Machine-learning estimates:

Calculations on the interface between largely disordered LaW and a-HfSiO4 with ML-DFT (r2SCAN) (remark: a learned potential made the glass) yield a W_sep (unrelaxed) of 2.9 J/m². With ML-DFT (r2SCAN), we obtain for the interface between largely disordered Zn and a-HfO2 (remark: a learned potential made the glass) a W_sep (unrelaxed) of 0.8 J/m². With ML-DFT (r2SCAN), we obtain for the interface between crystalline Nb3MoSc4 and a-SiO2 (remark: a learned potential made the glass) a W_sep (unrelaxed) of 3.6 J/m². Calculations on Ti3Cd on amorphous HfO2 with ML-DFT (r2SCAN) (remark: a learned potential made the glass) yield a W_sep (unrelaxed) of 2.9 J/m². Calculations on the interface between crystalline Ti3ZrN4 and a-SiO2 with ML-DFT (r2SCAN) (remark: a learned potential made the glass) yield a W_sep (unrelaxed) of 0.9 J/m². Calculations on the interface between FeSi3 and a-HfO2 with ML-DFT (r2SCAN) (remark: a learned potential made the glass) yield a W_sep (unrelaxed) of 1.6 J/m². Calculations on the interface between crystalline Ti3Mo and a-ZrO2 with ML-DFT (r2SCAN) (remark: a learned potential made the glass) yield a W_sep (unrelaxed) of 4.5 J/m². Calculations on the interface between crystalline Y3AlC4 and a-ZrO2 with ML-DFT (r2SCAN) (remark: a learned potential made the glass) yield a W_sep (unrelaxed) of 3.4 J/m². With ML-DFT (r2SCAN), we obtain for the interface between Au3Sc and a-ZrO2, interfacial oxygen 4.5 nm⁻² (remark: a learned potential made the glass) a W_sep (unrelaxed) of 4.2 J/m². Calculations on MoNb on amorphous HfSiO4 with 4.5 O/nm² between them with ML-DFT (r2SCAN) (remark: a learned potential made the glass) yield a W_sep (unrelaxed) of 1.8 J/m². With ML-DFT (r2SCAN), we obtain for crystalline Nb3W on amorphous ZrO2 (remark: a learned potential made the glass) a W_sep (unrelaxed) of 3.4 J/m². With ML-DFT (r2SCAN), we obtain for the interface between crystalline Ti3TaC4 and a-HfO2 (remark: a learned potential made the glass) a W_sep (unrelaxed) of 1.6 J/m². Calculations on the interface between crystalline Re3Pd and a-Al2O3, interfacial oxygen 2 nm⁻² with ML-DFT (r2SCAN) (remark: a learned potential made the glass) yield a W_sep (unrelaxed) of 1.6 J/m². With ML-DFT (r2SCAN), we obtain for the interface between HfRe and a-Al2O3 (remark: a learned potential made the glass) a W_sep (unrelaxed) of 3.6 J/m². Calculations on the interface between Ba3Ga and a-ZrO2 with ML-DFT (r2SCAN) (remark: a learned potential made the glass) yield a W_sep (unrelaxed) of 2.8 J/m². With ML-DFT (r2SCAN), we obtain for the interface between Al3Re and a-SiO2 (remark: a learned potential made the glass) a W_sep (unrelaxed) of 0.9 J/m². Calculations on the interface between crystalline TiZrC2 and a-HfO2, interfacial oxygen 2 nm⁻² with ML-DFT (r2SCAN) (remark: a learned potential made the glass) yield a W_sep (unrelaxed) of 3.9 J/m². With ML-DFT (r2SCAN), we obtain for the interface between crystalline ZrAg and a-ZrO2 (remark: a learned potential made the glass) a W_sep (unrelaxed) of 3.3 J/m². Calculations on the interface between crystalline CaC and a-ZrO2 with ML-DFT (r2SCAN) (remark: a learned potential made the glass) yield a W_sep (unrelaxed) of 3.2 J/m². With ML-DFT (r2SCAN), we obtain for AlIr on amorphous SiO2 (remark: a learned potential made the glass) a W_sep (unrelaxed) of 1.0 J/m². With ML-DFT (r2SCAN), we obtain for the interface between crystalline WCuTa2 and a-HfO2, interfacial oxygen 4.5 nm⁻² (remark: a learned potential made the glass) a W_sep (unrelaxed) of 3.3 J/m². Calculations on the interface between W3V and a-HfO2 with ML-DFT (r2SCAN) (remark: a learned potential made the glass) yield a W_sep (unrelaxed) of 3.1 J/m². With ML-DFT (r2SCAN), we obtain for crystalline Cu on amorphous HfSiO4 (remark: a learned potential made the glass) a W_sep (unrelaxed) of 0.4 J/m². Calculations on the interface between InTc and a-HfSiO4, interfacial oxygen 7 nm⁻² with ML-DFT (r2SCAN) (remark: a learned potential made the glass) yield a W_sep (unrelaxed) of 1.4 J/m².